ML estimates for materials that may not exist

[ML-DFT-r2SCAN] LaZn4 on Ge(001): interface energy = 0.13 J/m²
[ML-DFT-r2SCAN] tantalum/zinc selenide (110) interface: interface energy = 0.49 J/m²
[ML-DFT-r2SCAN] Y5Ge3/diamond(001) interface: interface energy = 3.54 J/m²
[ML-DFT-r2SCAN] Hf5Si3/silicon(001) interface, with segregated S: interface energy = 0.67 J/m²
[ML-DFT-r2SCAN] LaIr2/AlGaN2(10-10) interface: interface energy = 1.26 J/m²
[ML-DFT-r2SCAN] MoIr/6H-SiC(000-1) interface: interface energy = 1.30 J/m²
[ML-DFT-r2SCAN] Ir2Si/boron arsenide (001) interface: interface energy = 0.98 J/m²
[ML-DFT-r2SCAN] Rh2Sb on Ge(001): interface energy = 0.15 J/m²
[ML-DFT-r2SCAN] ScGa/aluminum arsenide (110) interface: interface energy = -0.26 J/m²
[ML-DFT-r2SCAN] Ti2Pd/germanium(001) interface: interface energy = 0.17 J/m²
[ML-DFT-r2SCAN] osmium diboride/AlGaAs2(110) interface: interface energy = 1.56 J/m²
[ML-DFT-r2SCAN] Zr3Ir/SiGe(110) interface: interface energy = -0.34 J/m²